Calculated results with some random noise added

{"compound": "monoclinic HfZrO4", "space_group": "Pc", "system": "Ga on the Hf site complexed with Ga on the Hf site, ordered alloy phase", "method": "approximate HSE06", "remark": "the host may rearrange around Ga_Hf–Ga_Hf(+1); a lower state of Ga_Hf–Ga_Hf(+1) may be missing; the host may rearrange around Ga_Hf(+1)", "binding energy E_b ((Ga_Hf-Ga_Hf)^• from Ga_Hf^× + Ga_Hf^•, energy cost of separating the pair) [eV]": 1.42}
{"compound": "Ge", "system": "Al at a substitutional site complexed with Al at a substitutional site", "method": "approximate HSE06", "remark": "Al_Ge–Al_Ge(0) may not be converged", "binding energy E_b ((Al_Ge-Al_Ge)^× from Al_Ge′ + Al_Ge′ + 2 h⁺, energy cost of separating the pair) [eV]": -0.53}
{"compound": "GaN", "system": "Mn on the Ga site complexed with Sn on the Ga site", "method": "approximate HSE06", "binding energy E_b ((Mn_Ga-Sn_Ga)^• from Mn_Ga^× + Sn_Ga^•, energy cost of separating the pair) [eV]": 0.15}
{"compound": "zircon-type ZrSiO4", "system": "diffusion of interstitial Ta, q = +2, unpaired electrons: 1", "method": "approximate HSE06", "migration energy barrier along the [0 0 1] direction [eV]": 0.41}
{"compound": "Ag", "system": "vacancy-mediated W diffusion on the Ag sublattice", "method": "approximate r2SCAN", "remark": "The lowest form has the vacancy as far from the guest as the definition allows, so they may repel, and be kept together only by the definition", "barrier to long-range migration in three dimensions [eV]": 0.71}
{"compound": "diamond (C)", "system": "Al at a substitutional site complexed with Ge at a substitutional site", "method": "approximate HSE06", "charge-state transition level (+/0) referenced to the VBM [eV]": 2.79}
{"compound": "β-Ga2O3", "system": "Li on the Ga site complexed with the Li interstitial", "method": "approximate HSE06", "binding energy E_b ((Li_Ga-Li_i)^• from Li_Ga^× + Li_i^•, energy cost of separating the pair) [eV]": 0.9}
{"compound": "baddeleyite-type HfO2", "system": "Ba on the Hf site complexed with S on the O site", "method": "approximate HSE06", "binding energy E_b ((Ba_Hf-S_O)′′ from Ba_Hf′′ + S_O^×, energy cost of separating the pair) [eV]": 0.14}
{"compound": "monoclinic ZrO2", "system": "F on the O site complexed with Sr on the Zr site", "method": "approximate HSE06", "remark": "the host may rearrange around F_O–Sr_Zr(+2); the host may rearrange around F_O–Sr_Zr(+1)", "charge-state transition level (2+/+) referenced to the VBM [eV]": 0.47}
{"compound": "CdTe", "system": "Ga on the Cd site complexed with P on the Te site", "method": "approximate HSE06", "binding energy E_b ((Ga_Cd-P_Te)^× from Ga_Cd^• + P_Te′, energy cost of separating the pair) [eV]": 0.69}
{"compound": "GaSb", "system": "diffusion of interstitial Cu, q = +1", "method": "approximate r2SCAN", "barrier to long-range migration in three dimensions [eV]": 0.05}
{"compound": "In2O3", "space_group": "Ia-3", "system": "S migration by the interstitial mechanism, bixbyite, charge +2", "method": "approximate HSE06", "barrier to long-range migration in three dimensions [eV]": 1.25}
{"compound": "2H-WSe2", "space_group": "P63/mmc", "system": "Mo on W's site next to a vacancy of W", "method": "approximate HSE06", "charge-state transition level (2−/3−) referenced to the VBM [eV]": 1.47}
{"compound": "hexagonal La2O3", "system": "F on the O site complexed with N on the O site", "method": "approximate HSE06", "binding energy E_b ((F_O-N_O)′′ from F_O′ + N_O′, energy cost of separating the pair) [eV]": 0.06}
{"compound": "α-CaF2", "system": "vacancy on the Ca sublattice complexed with a F interstitial", "method": "approximate HSE06", "charge-state transition level (0/−) referenced to the VBM [eV]": 1.65}
{"compound": "Si", "system": "Te at a substitutional site complexed with a Si vacancy", "method": "approximate HSE06", "binding energy E_b ((Te_Si-V_Si)^× from Te_Si^• + V_Si′, energy cost of separating the pair) [eV]": 2.85}